Si0.67Ta0.27Al0.06Ox glass
functional: ML-r2SCAN meta-GGA
remark: a learned potential made the glass
formation energy: -2.9 eV/atom

Si-Al-O-N glass (cation ratio Si:Al = 63:37, N/(N+O) = 0.26)
functional: ML-r2SCAN meta-GGA
remark: a learned potential made the glass
formation energy: -2.4 eV/atom

Ge–Si–As–Te–Se glass (23 at.% Ge, 16 at.% Si, 13 at.% As, 11 at.% Te and 37 at.% Se)
functional: ML-r²SCAN+D3
remark: a learned potential made the glass
formation energy: -0.1 eV/atom

Si-Ti-O-N glass (cation ratio Si:Ti = 91:9, N/(N+O) = 0.3)
functional: ML-r2SCAN meta-GGA
remark: a learned potential made the glass
formation energy: -2.3 eV/atom